Estimates for ideal, clean interfaces

crystal  method  remark  result
Im-3m Li(111) on P-6m2 LiPd(10-11)  ML-r2SCAN+rVV10  -  interface separation energy 1.55 J m-2
Cu3NbSe4(110) on SrTa2O6(100)  ML-r2SCAN+rVV10  -  interface separation energy 0.99 J m-2
BaZrN2(001) on GaP(110)  ML-r2SCAN+rVV10  -  interface separation energy 0.61 J m-2
AgMg(110) on PdCoO2(01−11)  ML-r2SCAN+rVV10  this method has passed no lab check, and failed one on pairs that react  work of interfacial separation per unit area 2.56 J m-2